Estimates, from a fitted model

ML-estimated thermal conductivity [W/(m K)]:
CsAg3O2 (C2/m), 0.8
rhodium europium fluoride (Rh<sub>0.75</sub>Eu<sub>0.25</sub>F<sub>3</sub>), 2.4
CeSb12Pd4, 5.2
Zr<sub>2</sub>C<sub>0.95</sub>Na<sub>0.05</sub>S, 26
lanthanum holmium cadmium sulfide (LaHoCd<sub>3</sub>S<sub>6</sub>) (R-3c), 1.0
europium aluminum germanide (EuAl<sub>2.47</sub>Ge<sub>1.53</sub>), 9
LiCdBi (F-43m), 2.6
ZnSnP0.34As1.66, 2.5